These notes report only estimates from a machine-learned model of what the named methods would give, not calculations or measurements. Some random noise has been added.

The ML-HSE06 result for the pair binding strength (energy by which the neutral pair lies below its separate neutral constituents) of the O_i defect in the first coordination shell of a single Ti atom replacing Be in BeO (P63mc) is 4.64 eV.
For a system consisting of a defect pair in SiGe (F-43m) with the Sr_Ge substitutional defect next to P at a site normally held by Ge, the ML-HSE06 pair binding energy (neutral charge states, negative if unbound) is 1.8 eV.
The predicted work of separation for Ag(111) bonded to N-ended ε-Fe2N-type Ta2N(11-21) with 11.8 atoms/nm² of Cl in between (remark: this method has passed no lab check, and failed one on pairs that react), using ML-r2SCAN+rVV10, is about 1.4 J/m².
What does ML-r2SCAN give for the relaxed work of separation (impurity left on the energetically preferred surface) of Cr(110) in contact with tetragonal zirconia-type HfO2(101) across an interface containing 8.0 atoms/nm² of B (remark: not checked against measurements)? about 0.9 J/m².
For the first-neighbour pair formed by an interstitial vanadium atom and interstitial Zn in rock-salt MgO, the neutral complex binding energy expected from ML-HSE06 is about 3.8 eV.
System: Cl at a site normally held by As and a single B interstitial in adjacent positions in the AlAs lattice; functional: ML-HSE06; defect-pair binding energy (all species neutral, positive for attraction): about 2.4 eV.
For an extra Ti atom between lattice sites paired with interstitial Al at nearest-neighbour distance in Cu2O, the binding energy (neutral pair relative to its separate neutral parts, positive if bound) at the ML-HSE06 level of theory is 1.64 eV.
For Mo at a site normally held by C paired with one B atom in place of a host C atom at nearest-neighbour distance in C (Fd-3m), the pair dissociation energy (energy needed to split the neutral pair into isolated neutral defects) expected from ML-HSE06 is 1.7 eV.
The ML-HSE06 data give the neutral complex binding energy for interstitial W directly beside an extra Pd atom between lattice sites in zinc-blende GaP as 1.2 eV.
The ML-HSE06 result for the incremental interstitial binding energy of a dopant-vacancy complex of composition Zn4V in silicon after capturing the Nb interstitial (remark: all defects neutral) is 2.13 eV.
With exchange and correlation described by ML-r2SCAN, the energy of segregation (dopant at the optimal interface site minus dopant in the semiconductor) for the Sb-on-Si substitution at an interface site in the VN (rock salt)/Si(001) stack (remark: an idealized interface) is -0.7 eV.
For the segregation energy per atom (most stable interface position minus a position inside the semiconductor) of a single Nb interstitial at the interface between Mo3Si and Si(110) (remark: an idealized interface), ML-r2SCAN yields -2.8 eV.
